Surrogate-model predictions

Compound & Theory & Remark & Result \\
\hline
F-43m ScPtSb(100) on I-42m Cu2HgSiTe4(001) & ML-r²SCAN+rVV10 & - & separation work 1.29 J/m^2 \\
P-3m1 ZrTe2(0001) on R-3m La2GeI2(0001) & ML-r²SCAN+rVV10 & this method failed a lab check: work of separation & separation work 0.2 J/m^2 \\
AgMg(110) deposited on Y$_2$Si$_2$O$_7$(111) (thortveitite type) & ML-r²SCAN+rVV10 & this method failed a lab check: a work of adhesion's change between two substrates & ideal work of separation (W$_{sep}$) 1.02 J/m^2 \\
P21/c MoO2(010) on I41/amd YSi2(001) & ML-r²SCAN+rVV10 & - & separation work 1.91 J/m^2 \\
Al(111) deposited on GeO$_2$(110) (rutile structure) & ML-r²SCAN+rVV10 & this method failed a lab check: a work of adhesion's change between two substrates & ideal work of separation (W$_{sep}$) 1.46 J/m^2 \\
CuSe$_2$(001)/Cu$_3$Ge(001) interface & ML-r²SCAN+rVV10 & - & separation work 1.35 J/m^2 \\
Ce(111) deposited on Ni$_2$Si(100) (Co2Si type) & ML-r²SCAN+rVV10 & this method has passed no lab check, and failed one on pairs that react & ideal work of separation (W$_{sep}$) 3.37 J/m^2 \\
P4/mmm CoPt(100) on Im-3m Fe(110) & ML-r²SCAN+rVV10 & - & separation work 4.39 J/m^2 \\
Rh(111) deposited on LaAlO$_3$(11−20) (rhombohedral perovskite type) & ML-r²SCAN+rVV10 & this method failed a lab check: a work of adhesion's change between two substrates & ideal work of separation (W$_{sep}$) 1.47 J/m^2 \\
RuO$_2$(101)/MgV$_2$O$_6$(001) interface & ML-r²SCAN+rVV10 & this method failed a lab check: work of separation & separation work 1.37 J/m^2 \\
LiGa(110)/PrMg(110) interface & ML-r²SCAN+rVV10 & - & separation work 1.61 J/m^2 \\
P6/mmm MgB2(10-11) on Pnma InSbS3(001) & ML-r²SCAN+rVV10 & this method failed a lab check: work of separation & separation work 1.16 J/m^2 \\
P63/mcm Zr5Al3C(10-10) on F-43m InAs(100) & ML-r²SCAN+rVV10 & this method failed a lab check: work of separation & separation work 2.28 J/m^2 \\
P63/mmc Nd(0001) on P-4m2 Si3Ge(112) [diamond structure (110)] & ML-r²SCAN+rVV10 & this method failed a lab check: work of separation & separation work 2.8 J/m^2 \\
Mg(0001) deposited on ZrO$_2$(210) (polar orthorhombic hafnia structure) & ML-r²SCAN+rVV10 & this method failed a lab check: a work of adhesion's change between two substrates & ideal work of separation (W$_{sep}$) 1.14 J/m^2 \\
CuAu$_3$(111)/Ba$_3$P$_2$O$_8$(0001) interface & ML-r²SCAN+rVV10 & this method failed a lab check: work of separation & separation work 0.52 J/m^2 \\
Pd(111)/RbTbSe$_2$(10-14) interface & ML-r²SCAN+rVV10 & this method failed a lab check: work of separation & separation work 1.35 J/m^2 \\
Sr(001) on TiSi(210) (FeB structure) & ML-r²SCAN+rVV10 & this method has passed no lab check, and failed one on pairs that react & ideal work of separation (W$_{sep}$) 1.53 J/m^2 \\
Fddd TiGe2(001) on Pm-3m BaSnO3(100) & ML-r²SCAN+rVV10 & this method failed a lab check: work of separation & separation work 1.81 J/m^2 \\
P63mc MoN(11-20) on Pnnm PtGe2(010) & ML-r²SCAN+rVV10 & - & separation work 2.42 J/m^2 \\
hexagonal MoTe$_2$(0001)/BaBiO$_3$(111) interface & ML-r²SCAN+rVV10 & - & separation work 0.33 J/m^2 \\
GaSb(110)/PbTi$_3$O$_7$(100) interface & ML-r²SCAN+rVV10 & - & separation work 0.4 J/m^2 \\
Cu$_3$Au(100)/Pb(100) interface & ML-r²SCAN+rVV10 & - & separation work 1.92 J/m^2 \\
P-3m1 Ta2C(0001) on Fm-3m Ar(100) & ML-r²SCAN+rVV10 & this method failed a lab check: work of separation & separation work 0.19 J/m^2 \\